Values estimated by a neural network for known or invented materials:

ML-r2SCAN+rVV10 with HSE06 band edges predicts that ZrSiO4(101) (zircon type) with a W(110) overlayer has an electron barrier of 2.25 eV.

ML-r2SCAN+U predicts that V2Te3O14 (space group P2/c, monoclinic) has a bulk modulus of 80 GPa.

ML-r2SCAN+rVV10 gives amorphous Sc8Te54Se38 (remark: a learned potential made the glass) a formation energy of -0.11 eV/atom.

ML-r2SCAN+rVV10 predicts that LiCu3In4Se8 (space group P1, triclinic) has a bulk modulus of 56 GPa.